Estimated by a model fitted to DFT

## TiO2 (101) [P4_2/mnm] on a Cu2ZnSiTe4 (110) substrate
estimated r2SCAN+rVV10 results
work of separation: 0.52 J/m²

## Cmcm NbB(010) on Pm-3m HoHg(100)
estimated r2SCAN+rVV10 results
work of separation: 3.49 J/m²

## cubic C (110) on a Nd2O2Se (0001) substrate
estimated r2SCAN+rVV10 results
work of separation: 1.66 J/m²

## ZrC (100) on a SrPd5 (10-10) substrate
estimated r2SCAN+rVV10 results
work of separation: 3.06 J/m²

## I4/mmm Gd2BiO2(101) on P63/mmc Os(0001)
estimated r2SCAN+rVV10 results
work of separation: 2.2 J/m²

## I4/mcm Ir3Si(001) on Cm AlGa3N4(010) [wurtzite (11-20)]
estimated r2SCAN+rVV10 results
remark: this method failed a lab check: work of separation
work of separation: 3.15 J/m²

## Ni2Si (101) on a CoB (110) substrate
estimated r2SCAN+rVV10 results
work of separation: 4.59 J/m²

## Ta2N (0001) on a SnSe (100) [Pnma] substrate
estimated r2SCAN+rVV10 results
remark: this method failed a lab check: work of separation
work of separation: 2.48 J/m²

## Hf5Te4 (110) on a Be (0001) substrate
estimated r2SCAN+rVV10 results
work of separation: 1.23 J/m²

## CuPd (110)/rock salt-type CaO (001)
estimated r2SCAN+rVV10 results
remark: this method failed a lab check: a work of adhesion's change between two substrates
work of separation: 1.11 J/m²

## LaRh2 (110) on an AlSb (110) substrate
estimated r2SCAN+rVV10 results
remark: this method failed a lab check: work of separation
work of separation: 2.17 J/m²

## Pm-3m ThRh3(111) on P-6m2 GaSe(0001)
estimated r2SCAN+rVV10 results
remark: this method failed a lab check: work of separation
work of separation: 1.12 J/m²

## ZrB2 (10-11) on a NbBO4 (110) substrate
estimated r2SCAN+rVV10 results
remark: this method failed a lab check: work of separation
work of separation: 1.76 J/m²

## AcH2 (111) on a V6Si5 (011) substrate
estimated r2SCAN+rVV10 results
work of separation: 1.79 J/m²

## P63/mmc Sr(10-11) on Pnma Ca2SiO4(100)
estimated r2SCAN+rVV10 results
remark: this method failed a lab check: work of separation
work of separation: 0.89 J/m²

## Imm2 Cu2SnTe3(101) on Fm-3m Rh(110)
estimated r2SCAN+rVV10 results
work of separation: 3.02 J/m²

## LuS (100) on a Bi2Al4O9 (010) substrate
estimated r2SCAN+rVV10 results
remark: this method failed a lab check: work of separation
work of separation: 1.38 J/m²

## K (110)/Ca-terminated orthorhombic perovskite-type CaTiO3 (010)
estimated r2SCAN+rVV10 results
remark: this method failed a lab check: a work of adhesion's change between two substrates
work of separation: 0.27 J/m²

## Ce (001)/fluorite-type ThO2 (111)
estimated r2SCAN+rVV10 results
remark: this method failed a lab check: a work of adhesion's change between two substrates
work of separation: 1.4 J/m²

## Ru(0001) on CoSi2(111) (fluorite structure)
estimated r2SCAN+rVV10 results
remark: this method has passed no lab check, and failed one on pairs that react
work of separation: 4.6 J/m²

## Co2FeAl (110) on a Zr5Si3 (10-10) substrate
estimated r2SCAN+rVV10 results
work of separation: 4 J/m²

## Nb4N5 (100) on a Te2SO7 (010) substrate
estimated r2SCAN+rVV10 results
remark: this method failed a lab check: work of separation
work of separation: 1.14 J/m²

## Pm-3m HfRu(111) on P-3m1 NiTe2(0001)
estimated r2SCAN+rVV10 results
work of separation: 2.62 J/m²

## BeS (100) on a BaSnF6 (01-12) substrate
estimated r2SCAN+rVV10 results
work of separation: 1.01 J/m²

## Ca2Si (100) on a RbNdSe2 (10-14) substrate
estimated r2SCAN+rVV10 results
work of separation: 0.87 J/m²

## Ti3SiC2 (0001) on a Hf3Te2 (001) substrate
estimated r2SCAN+rVV10 results
work of separation: 2.26 J/m²

## LuNiSb (110) on a CuGaSe2 (110) substrate
estimated r2SCAN+rVV10 results
work of separation: 1.41 J/m²

## P63/mmc Lu(0001) on Pnma PtSi(100)
estimated r2SCAN+rVV10 results
work of separation: 4.33 J/m²

## WSi2 (001) on a Ba3SiO5 (001) substrate
estimated r2SCAN+rVV10 results
remark: this method failed a lab check: work of separation
work of separation: 1.56 J/m²

## Pm-3m YMg(100) on C2/m Pt3Si(10-1)
estimated r2SCAN+rVV10 results
work of separation: 4.12 J/m²

## Y4C5 (010) on an InGaN2 (010) [wurtzite (10-10)] substrate
estimated r2SCAN+rVV10 results
remark: this method failed a lab check: work of separation
work of separation: 2.33 J/m²

## R-3m PdCoO2(01-12) on Fm-3m Co(100)
estimated r2SCAN+rVV10 results
work of separation: 2.99 J/m²